Machine-learning estimates, not calculations

Crystal	Symmetry	Case	Theory	Result
zinc-blende SiGe	F-43m	Ga on Si's site next to Pt on Ge's site, an ordered alloy	surrogate HSE	association energy (> 0 is attractive) for neutral defects 0.77 eV
4H-silicon carbide	P6$_{3}$mc	Zn-for-Si substitution adjacent to a Lu-for-C substitution (Zn$_{\mathrm{Si}}$–Lu$_{\mathrm{C}}$)	ML-predicted HSE	association energy (> 0 is attractive) for (Lu$_{\mathrm{C}}$–Zn$_{\mathrm{Si}}$)$^{×}$ from Lu$_{\mathrm{C}}^{•}$ + Zn$_{\mathrm{Si}}$′ 2.89 eV